Surrogate-model predictions

ML-estimated HSE06 hybrid DFT gives the complex formed by vanadium at an interstitial site and O-site C in monoclinic hafnium dioxide [#14] a binding energy (positive if they attract) (C_O(+4) + vanadium_i(+3) → C_O–vanadium_i(+7)) of -1.84 eV.
ML-HSE06 gives C on O's site next to Fe on Ga's site in β-Ga2O3 [C2/m] a binding energy (positive if they attract) (C_O(+3) + Fe_Ga(0) → C_O–Fe_Ga(+3)) of 0.77 eV.
ML-HSE06 gives the O_P-Na_i complex in zinc-blende InP [F-43m] a binding energy with pair and constituents neutral of 0.55 eV.
surrogate HSE06 predicts that a nearest-neighbor pair of a beryllium interstitial and a Ti_Hf substitution in Hf0.5Zr0.5O2 in hafnia's polar orthorhombic form, with Hf and Zr in alternate (001) planes has a E_B (neutral) of 1.46 eV.
estimated HSE06 predicts that a single C atom replacing Ga as a nearest neighbour of Si on the N sublattice in alpha-GaN has a stabilization energy of the pair in C_Ga(+1) + Si_N(0) → C_Ga–Si_N(+1) of 2.2 eV.
ML-predicted HSE06 predicts that Bi on the C site next to P in place of one Si atom in 4H-SiC has a fixed-charge binding energy (q = +2) of -0.12 eV.
ML-HSE06 predicts that a nearest-neighbor pair of a P_O substitution and Li replacing a Be atom in wurtzite BeO has a binding energy (positive if they attract) (Li_Be(0) + P_O(+4) → Li_Be–P_O(+4)) of 3.76 eV.
ML-HSE06 gives an interstitial Co atom immediately neighbouring an extra Co atom between lattice sites in wurtzite ZnO [P63mc] a binding energy of the +2 complex of -0.33 eV.
ML-estimated HSE06 predicts that a nearest-neighbor pair of C in place of one As atom and an Ag_Ga substitution in ZB GaAs has a pair binding energy (Ag_Ga(0) + C_As(-1) → Ag_Ga–C_As(-1)) of -0.01 eV.
ML-predicted HSE06 gives one Lu atom in place of a host Si atom and the Al_Si substitutional defect on neighbouring sites in Si-I a E_B (neutral) of 1.37 eV.
ML-HSE06 predicts that the Al-on-W substitution adjacent to the C_Se substitutional defect in 2H-WSe2 [P63/mmc] has a complex binding energy with E_F at the conduction band's bottom of -1.04 eV.
surrogate HSE06 predicts that a nearest-neighbor pair of a tin atom occupying a titanium site and a niobium atom occupying a titanium site in rutile TiO2 [P42/mnm] has a binding energy at E_F = mid-gap of -0.06 eV.